We used a machine-learned model to estimate what the named method would give for every value below; these are not calculations or measurements. Some random noise has been added.

ML-r2SCAN predicts the interface segregation energy for bismuth on the Si sublattice at an interface site in the V3Ge/Si(001) stack (remark: an idealized interface) to be -1.21 eV.
ML-HSE06 puts the binding energy of the complex for neutral defects (energy released on pairing) for substitutional Ag on the Ge site paired with an interstitial Ag atom in zinc blende Si0.5Ge0.5 (chemically ordered alloy) at 1.48 eV.
Density functional theory with ML-r2SCAN puts the interfacial segregation energy for substitutional gallium at the buried interface of V2C-covered Si(001) (remark: an idealized interface) at -1.0 eV.
In the ML-r2SCAN description of interstitial iron at the interface of a-Mg0.8Al0.2O1.1 on Si(001) (remark: an idealized interface; a learned potential made the glass), the energy of segregation (dopant at the optimal interface site minus dopant in the semiconductor) is -0.01 eV.
System: Ptᵢ–Tiᵢ in Ge; functional: ML-HSE06; binding energy (neutral defects, energy cost of separating the pair): 1.2 eV.
System: Os(0001) bonded to MoN(10-10) (δ-MoN structure) with an amount of magnesium equivalent to 0.20 ML in between (remark: this method has passed no lab check, and failed one on pairs that react); functional: ML-r²SCAN+rVV10; relaxed separation work: 1.5 J/m^2.
The ML-HSE06 number for the capture energy (drop in energy on adding one neutral interstitial to the neutral cluster) of a vacant site bordered by three Zn in substitutional positions in diamond cubic Si after capturing interstitial oxygen is 2.44 eV.
In the case of Ni(111) on Y2O3(110) (bixbyite structure) with carbon at 0.38 monolayer coverage trapped beneath the film (remark: this method failed a lab check: a work of adhesion's change between two substrates), the film-substrate work of separation (including relaxation, with the impurity remaining on the surface where it is more stable) from ML-r²SCAN+rVV10 is 1.60 J/m^2.
The ML-HSE06 number for the association energy (neutral pair from neutral constituents, energy cost of separating the pair) of Ba on Al's site next to Sb on O's site in α-Al2O3 (R-3c) is 2.3 eV.
The table lists the ML-HSE06 Eb for neutral pair from neutral constituents (positive means attraction) for the Sr_{Ge}–Zr_{Si} complex in zinc-blende SiGe (#216, an ordered alloy) as about 2.4 eV.
ML-r2SCAN predicts the dopant segregation energy for interstitial scandium where Al (fcc) meets SiGe(001) (remark: an idealized interface) to be -2.4 eV.
Estimated neutral binding energy (referenced to the two isolated neutral defects, positive if pairing is favoured) for a single scandium atom replacing W and iron on the W sublattice on neighbouring sites in 1L-WSe2 (ML-HSE06): 1.3 eV.
